Machine-learning estimates, not calculations

* Mo(110) on a TaN-terminated ε-TaN-structured TaN(11−21) substrate: surrogate r²SCAN+rVV10 (remark: this method has passed no lab check, and failed one on pairs that react) work of separation 3.59 J/m²
* YMg(100)/NiSi(111) junction: surrogate r²SCAN+rVV10 work of separation 3.36 J/m²
* P42/nmc ZrO2(101) on F-43m AgI(110): surrogate r²SCAN+rVV10 work of separation 0.4 J/m²
* Fd-3m LiZn(110) on Pm-3m SrMg(100): surrogate r²SCAN+rVV10 work of separation 1.46 J/m²
* LiGa(100)/Ti(10-10) junction: surrogate r²SCAN+rVV10 work of separation 2.77 J/m²
* Ru(0001)/NaInSe2(01-12) junction: surrogate r²SCAN+rVV10 (remark: this method failed a lab check: work of separation) work of separation 2.03 J/m²
* LaMg3(100)/trigonal La2O3(01-11) junction: surrogate r²SCAN+rVV10 (remark: this method failed a lab check: work of separation) work of separation 1.06 J/m²
* InSe(0001) (P-6m2)/AgCuS(100) junction: surrogate r²SCAN+rVV10 work of separation 0.25 J/m²
* Fd-3m LaRh2(110) on R3c BiAlO3(11-20): surrogate r²SCAN+rVV10 (remark: this method failed a lab check: work of separation) work of separation 2.92 J/m²
* Ni(001) on a V2C(110) substrate: surrogate r²SCAN+rVV10 (remark: this method has passed no lab check, and failed one on pairs that react) work of separation 4.58 J/m²
* TiSe2(0001)/RbLaSe2(11-20) junction: surrogate r²SCAN+rVV10 (remark: this method failed a lab check: work of separation) work of separation 0.43 J/m²
* Hf2S(0001)/SrGa4(101) junction: surrogate r²SCAN+rVV10 work of separation 2.95 J/m²
* LaSn3(100)/YIr2(100) junction: surrogate r²SCAN+rVV10 work of separation 2.81 J/m²
* Aem2 Ta3S2(010) on R-3c Cr2O3(01-12): surrogate r²SCAN+rVV10 (remark: this method failed a lab check: work of separation) work of separation 0.52 J/m²
* Bi2Ir2O7(110)/Ti5Te4(100) junction: surrogate r²SCAN+rVV10 work of separation 2.77 J/m²
* Cr2AlC(0001)/Ga2AsP(100) [zincblende (110)] junction: surrogate r²SCAN+rVV10 (remark: this method failed a lab check: work of separation) work of separation 3.09 J/m²
* I4/m Nb5Se4(100) on Fm-3m HgF2(111): surrogate r²SCAN+rVV10 (remark: this method failed a lab check: work of separation) work of separation 1.89 J/m²
* LaPd3(111)/Os(0001) junction: surrogate r²SCAN+rVV10 work of separation 3.48 J/m²
* PdSb2(111)/SrSi6N8(010) junction: surrogate r²SCAN+rVV10 (remark: this method failed a lab check: work of separation) work of separation 1.64 J/m²
* Ag2O(100)/cubic GaN(110) junction: surrogate r²SCAN+rVV10 work of separation 2.4 J/m²
* Mg(0001) on a CaTiO3(001) substrate: surrogate r²SCAN+rVV10 (remark: this method failed a lab check: a work of adhesion's change between two substrates) work of separation 0.9 J/m²
* Pm-3n Nb3Sn(111) on P-3m1 NiTe2(0001): surrogate r²SCAN+rVV10 work of separation 2.46 J/m²
* Li(100)/ZrPtGe(001) junction: surrogate r²SCAN+rVV10 work of separation 2.39 J/m²
* ThRh3(100)/ZnSe(110) junction: surrogate r²SCAN+rVV10 (remark: this method failed a lab check: work of separation) work of separation 2.43 J/m²
* P4/mmm CuAu(110) on Fm-3m SrF2(110): surrogate r²SCAN+rVV10 (remark: this method failed a lab check: work of separation) work of separation 0.49 J/m²
* C2/m Pt3Si(11-1) on Fd-3m ScNi2(111): surrogate r²SCAN+rVV10 work of separation 4.52 J/m²
* ThN(111)/InN(11-20) junction: surrogate r²SCAN+rVV10 (remark: this method failed a lab check: work of separation) work of separation 3.37 J/m²
* IrO2(100)/MnIr(112) junction: surrogate r²SCAN+rVV10 work of separation 3.49 J/m²
* Zr2Ni(110)/Ba4Sb2O(101) junction: surrogate r²SCAN+rVV10 (remark: this method failed a lab check: work of separation) work of separation 1.53 J/m²
* V(110)/NaRhO2(10-14) junction: surrogate r²SCAN+rVV10 (remark: this method failed a lab check: work of separation) work of separation 3.71 J/m²
* Zr2Se(100)/CaIn2P2(0001) junction: surrogate r²SCAN+rVV10 (remark: this method failed a lab check: work of separation) work of separation 1.55 J/m²
* Pt2Si(112)/Ir2Si(100) junction: surrogate r²SCAN+rVV10 work of separation 3.39 J/m²